| compound | symmetry | functional | result |
|---|---|---|---|
| La3TmScInO | I4/mmm | ML-r2SCAN | Poisson ratio 0.262 |
| orthorhombic Y12Sc12Si8PtAu3 | Amm2 | ML-r2SCAN | Young's modulus 116 GPa |